Properties predicted by machine learning for known or invented materials (not simulated directly):

ML-DFT-r2SCAN run on MoNbO2 (P21) finished: largest atomic moment = 0.49 μB
ML-r2SCAN+rVV10 run on AlMn3MoAs4 (Cmm2) finished: largest atomic moment = 3.71 μB